Within ML-r²SCAN with HSE06 band edges, substitutional F on the O site in BeO in P6₃mc (remark: further charges may be stable) is found to have a transition level above valence band (+1/0) of 7.66 eV.

Within ML-r²SCAN with HSE06 band edges, a Sn-on-C antisite in C₃N₆Sn₂ in R3c (remark: further charges may be stable) is found to have a transition level above valence band (+1/0) of 0.91 eV.

Within ML-r²SCAN with HSE06 band edges, substitutional Sr on the Cs site in CsMo₂O₈Sc in P-3m1 (remark: further charges may be stable) is found to have a transition level above valence band (+1/0) of 4.11 eV.

Within ML-r²SCAN with HSE06 band edges, substitutional P on the Mg site in F₂Mg in P2₁/m (remark: further charges may be stable) is found to have a transition level above valence band (+1/0) of 6.55 eV.

Interstitial Sc in Sr3Sc2O5Se in P4/mmm was studied in ML-DD-RSH-CAM (remark: further charges may be stable), where its transition level above valence band (+1/0) equals 4.31 eV.

Substitutional Co on the H site in HLaN₂Si in Pca2₁ was studied in ML-DFT-HSE06 (remark: further charges may be stable), where its transition level above valence band (+1/0) equals 1.15 eV.

Substitutional Bi on the Sn site in BaF₆Sn in R-3 was studied in ML-r²SCAN with HSE06 band edges (remark: further charges may be stable), where its transition level above valence band (+1/0) equals 3.40 eV.

A Li-on-N antisite in Al₃LiN₄Sr in P-1 was studied in ML-DD-RSH-CAM (remark: further charges may be stable), where its transition level above valence band (+1/0) equals 3.36 eV.